Surrogate-model predictions

At the surrogate r²SCAN+rVV10 level, P42/mnm CoF2(110) on P-3m1 BaMg2As2(0001) shows an ideal work of separation of 0.98 J/m^2. According to surrogate r²SCAN+rVV10, Pm-3m VIr3(100) on Pnma CoB(110) has an ideal work of separation of 5.96 J/m^2. At the surrogate r²SCAN+rVV10 level, TaRu(110)/Nb3Si2(100) shows an ideal work of separation of 4.62 J/m^2. At the surrogate r²SCAN+rVV10 level, Cr2AlC(0001)/hexagonal CdSe(0001)A (remark: this method failed a lab check: work of separation) shows an ideal work of separation of 2.37 J/m^2.